Estimates for ideal, clean interfaces

{"compound": "rock salt-type vanadium nitride (001) covered by titanium nitride (001)", "method": "ML-r²SCAN+rVV10", "remark": "this method has passed no lab check, and failed one on pairs that react", "interfacial work of separation [J/m2]": 1.3}